# ML estimates for possibly hypothetical materials

[ML-DFT (r2SCAN)] amorphous Hf22.5La15.4Ba3.7O31.5N26.9 (remark: a learned potential made the glass): static relative permittivity = 23.0
[ML-DFT (r2SCAN)] amorphous Al72Ni28 oxynitride with 49% N (remark: a learned potential made the glass): static relative permittivity = 10.9
[ML-DFT (r2SCAN)] amorphous aluminum lanthanum silicon oxide (Al0.71La0.17Si0.12O1.56) (remark: a learned potential made the glass): static relative permittivity = 10.7
[ML-DFT (r2SCAN)] amorphous tantalum hafnium aluminum oxide (Ta0.43Hf0.33Al0.24O2.095) (remark: a learned potential made the glass): static relative permittivity = 15.8